Predictions of a model fitted to DFT for real and hypothetical materials:

Within ML-HSE06+SOC, the junction between In0.875Al0.125As0.1875P0.8125 and Al0.0625Ga0.9375As0.6875Sb0.3125, (001) orientation, at the in-plane lattice constant of InP (remark: this method failed a lab check) is found to have a valence band step from the second layer to the first layer of -0.70 eV.
Within ML-HSE06+SOC, the junction between ZnxCd1−xSe (x = 0.4375) and InxAl1−xAs (x = 0.3125), (110) orientation, at the in-plane lattice constant of Si0.25Ge0.65625Sn0.09375 (remark: this method failed a lab check) is found to have a valence band step from the second layer to the first layer of -0.55 eV.
Within ML-HSE06+SOC, the junction between InxAl1−xN (x = 0.25) and AlxGa1−xN (x = 0.4375), (0001) orientation, at the in-plane lattice constant of GaN (remark: this method failed a lab check) is found to have a valence band step from the second layer to the first layer of 0.11 eV.
MgSe/Hg0.0625Zn0.9375Te on ZnTe(001) was studied in ML-HSE06+SOC (remark: this method failed a lab check), where its valence band step from the second layer to the first layer equals -1.73 eV.
Within ML-HSE06+SOC, the junction between Si1−xGex (x = 0.09375) and Si1−xSnx (x = 0.03125), (001) orientation, at the in-plane lattice constant of Si0.78125Ge0.21875 (remark: this method failed a lab check) is found to have a valence band step from the second layer to the first layer of 0.00 eV.
the junction between gallium arsenide and Zn0.5625Cd0.4375S0.8125Te0.1875, (001) orientation, at the in-plane lattice constant of GaAs was studied in ML-HSE06+SOC (remark: this method failed a lab check), where its valence band step from the second layer to the first layer equals 0.80 eV.
Within ML-HSE06+SOC, the junction between GaAs1−xPx (x = 0.375) and aluminum phosphide, (110) orientation, at the in-plane lattice constant of In0.019Ga0.981As (remark: this method failed a lab check) is found to have a valence band step from the second layer to the first layer of 0.82 eV.
In0.25Ga0.75As0.1875Sb0.8125/In0.5Al0.0625Ga0.4375As on InP(001) was studied in ML-HSE06+SOC (remark: this method failed a lab check), where its valence band step from the second layer to the first layer equals 0.82 eV.